La4Sn3S8 in I4/mmm, no. 139 / ML-DFT (r2SCAN) / bulk modulus: 62 GPa
H8C7NO6 in P1, (010) surface, from the bulk band edges / ML-hybrid DFT (HSE06) / ionisation energy: 7.13 eV
La5NiO3 in P3m1, no. 156, (01-11) face / ML-RPBE / energy of nitrogen adsorption with the revised Perdew–Burke–Ernzerhof (RPBE) functional: -1.96 eV
CoNiPd in C2/m, no. 12 / ML-DFT (r2SCAN) / bulk resistivity at room temperature: 3.43 μΩ cm
Ca4TiAu2 in R-3m / ML-DFT (r2SCAN) / plasma energy: 1.97 eV
ZrIn2 in Fd-3m / ML-DFT (PBEsol) / bulk resistivity at room temperature: 40.0 μΩ cm
Co3Pt2 in P-3m1 / ML-r²SCAN+rVV10 / bulk modulus: 232 GPa
La2In3Ru in Imm2, (100) surface / ML-DFT (r2SCAN) / surface energy σ: 0.90 J m-2
CrSi31C16 in Pm, no. 6 / ML-DFT (r2SCAN) / estimated E_g: 0.16 eV
Hf2Zr2Ag3Pd9 in I4mm, no. 107 / ML-DFT (PBEsol) / estimated E_g: 0.00 eV
BaMoO4 in I4_1/a, no. 88, fluorine-on-oxygen substitution (FO) / ML-hybrid DFT (HSE06) (remark: further charges may be stable) / (+1/0) charge transition level above the VBM: 3.98 eV
Ca2MgBiN in P4/mmm, no. 123 / ML-DFT (PBEsol) / modulus of rigidity: 52 GPa